ML estimates for known or invented materials.

1. a-HfYAlON (23.4 at.% Hf, 11.7 at.% Y, 3.9 at.% Al, 42.7 at.% O and 18.3 at.% N): ML-r2SCAN+rVV10 (remark: a learned potential made the glass) Young's modulus 140 GPa
2. Nb15Al14 (Immm, No. 71), (010) face: ML-r2SCAN work function φ 4.4 eV
3. Y3CuTe5 (Pbam, No. 55), yttrium-site vacancy, growth conditions most conducive to defect formation: ML-r2SCAN with HSE06 band edges (remark: further charges may be stable) defect formation enthalpy with the Fermi energy at midgap 1.2 eV
4. CaIr2In (P-62m): ML-PBEsol incompressibility 128 GPa
5. In0.1875Ga0.8125As0.6875Sb0.3125/Al0.625Ga0.375As0.75P0.25 heterojunction, (001) orientation, at the in-plane lattice constant of InP: ML-HSE06+SOC (remark: this method failed a lab check) valence band offset Ev(In0.1875Ga0.8125As0.6875Sb0.3125) − Ev(Al0.625Ga0.375As0.75P0.25) 0.5 eV
6. KAgHfTe2Se (P21/m): ML-G0W0 with spin-orbit coupling predicted bandgap energy 0.8 eV
7. monolayer PtTe2 on TiSe2: ML-r2SCAN+rVV10 with HSE06 band edges (remark: this method failed a lab check) n-type barrier height 1.0 eV
8. Ti3Ir electrode on SiO2: ML-r2SCAN (remark: a learned potential made the glass) work of separation with slabs frozen at the interface geometry 3.0 J/m2
9. RbAu (rubidium auride) (Pm-3m, No. 221): ML-r2SCAN total (electronic + ionic) dielectric constant 9
10. Zr4Ge5As (Cmcm, No. 63): ML-r2SCAN formation enthalpy -0.8 eV/atom
11. Ti4FeGe3 (I4/mcm), (101) surface: ML-r2SCAN work function φ 4.0 eV
12. GaAs0.5Sb0.5/In0.5Al0.5As heterojunction, (110) orientation, at the in-plane lattice constant of GaAs: ML-HSE06+SOC (remark: this method failed a lab check) valence band offset Ev(GaAs0.5Sb0.5) − Ev(In0.5Al0.5As) 0.7 eV
13. La2Nb2N3 (C2/m, No. 12), (10-1) face: ML-RPBE adsorption energy of atomic nitrogen at the GGA-RPBE level -1.9 eV
14. MoOsBe4 (F-43m): ML-r2SCAN elastic shear modulus 168 GPa
15. Na3Al3Te2O12 (Ia-3d, No. 230): ML-PBEsol formation enthalpy -2.1 eV/atom
16. Pd20Sn7 (R-3, No. 148): ML-r2SCAN+rVV10 formation enthalpy -0.5 eV/atom
17. Hf2TiO5 (Pnma): ML-r2SCAN+U formation enthalpy -3.5 eV/atom
18. Ba6In8GeSb2Au9 (Pmm2, No. 25): ML-PBEsol incompressibility 57 GPa
19. Er3YS6 (P21/m, No. 11): ML-r2SCAN+rVV10 formation enthalpy -2.5 eV/atom
20. BeCr2O7 (P-1): ML-r2SCAN total (electronic + ionic) dielectric constant 5.9
21. Mg3MoCr4 (P4/mmm, No. 123): ML-r2SCAN intraband plasma frequency 2.7 eV
22. FeGa2BO6 (C2/c, No. 15): ML-r2SCAN formation enthalpy -2.1 eV/atom
23. Rb2PaF7(001) (C2/c) on top of Ga2O3(10-11) (R-3c): ML-r2SCAN+rVV10 with HSE06 band edges valence band offset Ev(Rb2PaF7) − Ev(Ga2O3) -1.8 eV
24. amorphous silicon potassium phosphorus oxide (K/(Si+K+P) = 0.21, P/(Si+K+P) = 0.13): ML-r2SCAN+rVV10 (remark: a learned potential made the glass) E_form -2.8 eV/atom